formula & symmetry & theory & result \\
\hline
(10$\bar{1}$0) AgBiS$_{2}$ surface & No. 186 & ML-r2SCAN meta-GGA & surface energy σ 0.32 J m⁻² \\
(11$\bar{2}$0) B$_{2}$Ba$_{3}$N$_{2}$O$_{3}$ surface & No. 160 & ML-r2SCAN meta-GGA & ionisation energy 2.57 eV \\